# A fitted model's guesses for possibly hypothetical materials (not simulated directly)

With ML-r2SCAN+D3, we obtain for As–Sb–Se glass (11 at.% As, 27 at.% Sb and 62 at.% Se) (remark: a learned potential made the glass) an energy of formation (E$_{form}$) of -0.12 eV atom⁻¹.
With ML-r2SCAN meta-GGA, we obtain for Ca9TaMnCu6Ni14 [C2/m] a formation energy of -0.12 eV atom⁻¹.
With ML-HSE06 hybrid DFT, we obtain for the barium radium tantalum oxide BaRaTa$_4$O$_8$ [Pmc2$_1$, no. 26] a predicted band gap of 0.86 eV.
With ML-r2SCAN+rVV10, we obtain for a hexagonal MoP(10$\bar{1}$1)/tetragonal WO$_3$(001) stack (remark: this method failed a lab check) a work of separation of 1.31 J m-2.
With ML-HSE06 hybrid DFT, we obtain for SiYTiLaO$_x$ glass (Si:Y:Ti:La = 67:22:6:5) (remark: a learned potential made the glass) a predicted band gap E$_g$ including band-tail states of 5.03 eV.
With ML-r2SCAN meta-GGA, we obtain for O and S on each other's sites in ZrOS [P213] (charge: 0) an antisite pair formation energy (nearby sites) of 2.67 eV.
Calculations on a film of Zr$_2$Cu on AlSb(110) with ML-r2SCAN meta-GGA yield an areal energy density of the interface of -0.05 J m-2.
Calculations on AlHg$_2$P$_{21}$Si$_8$Zn$_8$ [P$\bar{1}$, no. 2] with ML-r2SCAN meta-GGA yield a formation energy of -0.28 eV atom⁻¹.
Calculations on CaCuO$_{10}$Si$_4$ [P4/ncc, no. 130] with ML-r2SCAN meta-GGA yield a m$_h$ of 20.0 m0.
Calculations on Co–Fe–P glass (52 at.% Co, 25 at.% Fe and 23 at.% P) with ML-r2SCAN meta-GGA (remark: a learned potential made the glass) yield a formation energy relative to the pure elements of -0.16 eV atom⁻¹.
With ML-r2SCAN+rVV10, we obtain for a cubic BaF$_2$(110)/orthorhombic Bi$_2$SiO$_5$(110) stack (remark: this method failed a lab check) a work of separation of 0.76 J m-2.
With ML-r2SCAN meta-GGA, we obtain for a (20$\bar{1}$)-oriented surface of Y$_2$PtAg intermetallic [P2$_1$/m, no. 11] a surface formation energy of 1.10 J m-2.
With ML-r2SCAN meta-GGA, we obtain for SrCaAuGa [Amm2] a formation energy of -0.62 eV atom⁻¹.
With ML-r2SCAN meta-GGA, we obtain for amorphous (MgO)₀.₇₂₄(Al₂O₃)₀.₂₂₇(SrO)₀.₀₄₉ (remark: a learned potential made the glass) a predicted band gap E$_g$ including band-tail states of 3.59 eV.
Calculations on AlAs0.4375Sb0.5625/In0.4375Ga0.5625As on GaAs0.8125P0.1875(001) with ML-HSE06+SOC (remark: this method failed a lab check) yield a ΔE$_c$ (In$_{0.4375}$Ga$_{0.5625}$As relative to AlAs$_{0.4375}$Sb$_{0.5625}$) of -0.25 eV.
With ML-r2SCAN meta-GGA, we obtain for the Cd impurity in Co at T = 600 K a free energy change per solute atom on segregation from the bulk to grain boundaries of -0.67 eV.